Estimates, from a fitted model

For each compound: ML-estimated melting temperature [K]; ML-estimated volume modulus [gigapascals]; ML-estimated Debye temperature [K]; ML-estimated energy of formation [eV/atom]
Ce1 Cl5 Cs2 is 1000 17 160 -2.5
Cs9Pr3ReCl22 is 920 16 150 -2.2
Br3 Sc1 is 1000 15 170 -2.0
La2N17 (R-3m) is 790 39 290 0.08
ScWP is 2300 180 410 -0.9
FeBS3 is 1100 48 340 -0.57
Eu1 Ge1 Se4 Zn1 is 1200 38 210 -1.1
Al1 In1 Mn1 Te4 is 1100 29 180 -0.51